Rb<sub>3</sub>TaSe<sub>4</sub>'s ML-estimated total thermal conductivity is 0.19 W/mK.

LiSe<sub>8</sub>Bi<sub>5</sub>'s ML-estimated total thermal conductivity is 1.1 W/mK.

MgSiN1.94Cl0.06Yb0.02O0.03's ML-estimated total thermal conductivity is 12 W/mK.